Surrogate-model predictions

4H-SiC (P63mc), nitrogen atom at an interstitial site beside a fluorine interstitial
functional: ML-HSE06
binding energy with pair and constituents neutral: 2.77 eV

TiN, Bi_Ti-V_Ti pair, rock-salt
functional: ML-estimated r2SCAN
hopping barrier for long-range diffusion: 4.11 eV

tetragonal SrTiO3 (I4/mcm), complex of Cr at an interstitial site and the Co_i defect at nearest-neighbour separation
functional: ML-predicted HSE06
remark: shallow levels aren't counted
depth of the +6/+5 level below the CBM: 2.58 eV

θ-Al2O3, B_Al-F_O pair
functional: surrogate HSE06
remark: shallow levels aren't counted
+1/-1 charge-state transition energy above the VBM: 5.89 eV

zircon (ZrSiO4), Cd_Zr-Na_Zr pair
functional: ML-predicted HSE06
remark: shallow levels aren't counted
-1/-2 thermodynamic level (from VBM): 1.17 eV

HfO2 (Pca21), -5 state of vacancy-mediated Fe_Hf (V_Hf partner), polar orthorhombic
functional: surrogate r2SCAN
migration enthalpy: 2.4 eV

monoclinic ZrO2 (P21/c), Si replacing a Zr atom next to a H interstitial
functional: ML-estimated HSE06
remark: shallow levels aren't counted
+1/-1 charge-state transition energy above the VBM: 3.61 eV

SnO, interstitial Re, q = +1, tetragonal
functional: ML-predicted r2SCAN
hopping barrier for long-range diffusion: 1.38 eV

C-type Sc2O3, N replacing an O atom beside substitutional C on the O sublattice
functional: surrogate HSE06
binding energy (positive if they attract) (C_O(+6) + N_O(+1) → C_O–N_O(+7)): -0.2 eV

hexagonal GaN, interstitial Li and Ti substituting for Ga on neighbouring sites
functional: estimated HSE06
remark: shallow levels aren't counted
+2/+1 level relative to the VBM: 2.32 eV

AlN, Sr_Al with a neighbouring V_Al with charge -4, wurtzite
functional: ML-r2SCAN
hopping barrier for long-range diffusion: 2.97 eV

Hf0.5Zr0.5O2 in hafnia's polar orthorhombic form, with Hf and Zr in alternate (001) planes, nearest-neighbor pair of a cobalt atom at an interstitial site and copper replacing a zirconium atom
functional: estimated HSE06
remark: shallow levels aren't counted
position of the 0/-1 level above the VBM: 2.79 eV

cassiterite (SnO2), interstitial C next to interstitial H
functional: ML-estimated HSE06
energy gain upon C_i(+2) + H_i(+1) → C_i–H_i(+3): -0.21 eV

CuAu-I ordered InGaAs2 (P-4m2), nearest-neighbor pair of interstitial In and Mg substituting for Ga, an ordered alloy
functional: ML-estimated HSE06
remark: shallow levels aren't counted
transition level above valence band (+2/0): 0.62 eV

rock-salt MgO, one Re atom in place of a host Mg atom immediately neighbouring a vacancy on the O sublattice
functional: ML-predicted HSE06
remark: shallow levels aren't counted
transition level above valence band (+3/+2): 2.59 eV

rutile TiO2, iron in place of one titanium atom paired with a chlorine interstitial
functional: ML-predicted HSE06
reaction energy gain for Fe_Ti(-1) + Cl_i(+1) → Fe_Ti–Cl_i(0): 0.34 eV

zinc-blende GaAs, Cl on As's site next to Cl on As's site
functional: ML-predicted HSE06
remark: shallow levels aren't counted
transition level above valence band (+2/0): 1.03 eV

β-Ga2O3, N on O's site next to interstitial Na
functional: ML-estimated HSE06
binding energy (attraction positive) for N_O(0) + Na_i(+1) → N_O–Na_i(+1): -0.02 eV

zinc-blende InP, Sn_In substitution beside Ag substituting for In
functional: estimated HSE06
remark: shallow levels aren't counted
+1/0 ionization level above the VBM: 0.02 eV

bixbyite In2O3, nearest-neighbor pair of P in place of one In atom and Al in place of one In atom
functional: ML-predicted HSE06
binding energy (positive if they attract) (Fermi level at mid-gap): 0.35 eV

α-quartz SiO2 (P3221), interstitial N next to interstitial vanadium (V, which isn't a vacancy)
functional: ML-predicted HSE
remark: shallow levels aren't counted
transition level above valence band (+1/0): 4.58 eV

zinc-blende GaP, single Al atom replacing Ga and As occupying one Ga site on neighbouring sites
functional: ML-estimated HSE06
remark: shallow levels aren't counted
+1/0 ionization level above the VBM: 1.15 eV

WS2 (P63/mmc), 0 state of diffusing Mo interstitials, bulk 2H
functional: ML-r2SCAN
long-range migration barrier: 1.46 eV

rhombohedral LaAlO3, N-on-O substitution paired with In substituting for La at nearest-neighbour distance
functional: estimated HSE06
Fermi-level-dependent binding energy at the conduction band's bottom: 0.23 eV